# Properties predicted by machine learning for known or invented materials (not first-principles results)

Calculations on β-Al1.5Ga0.5O3/β-Al0.25In0.5Ga1.25O3 on β-Al0.75Ga1.25O3(010) with an ML model of a dielectric-dependent hybrid + spin-orbit coupling (remark: this method failed a lab check) yield a CBO (β-Al₀.₂₅In₀.₅Ga₁.₂₅O₃ relative to β-Al₁.₅Ga₀.₅O₃) of -1.91 eV. With an ML model of a dielectric-dependent hybrid + spin-orbit coupling, we obtain for the interface of Ba₀.₅Sr₀.₅Zr₀.₅Ti₀.₅O₃ with LaScO₃ (substrate: LaScO₃(001)) (remark: this method failed a lab check) a CBO (LaScO₃ relative to Ba₀.₅Sr₀.₅Zr₀.₅Ti₀.₅O₃) of 1.96 eV. With an ML model of a dielectric-dependent hybrid + spin-orbit coupling, we obtain for the interface of Sr₀.₅Pb₀.₅SnO₃ with K₀.₅Ag₀.₅TaO₃ (substrate: SrTiO₃(001)) (remark: this method failed a lab check) a CBO (K₀.₅Ag₀.₅TaO₃ relative to Sr₀.₅Pb₀.₅SnO₃) of -0.35 eV. With an ML model of a dielectric-dependent hybrid + spin-orbit coupling, we obtain for the interface of AgTa₀.₇₅Nb₀.₂₅O₃ with PbSnO₃ (substrate: SrHfO₃(001)) (remark: this method failed a lab check) a CBO (PbSnO₃ relative to AgTa₀.₇₅Nb₀.₂₅O₃) of 0.10 eV.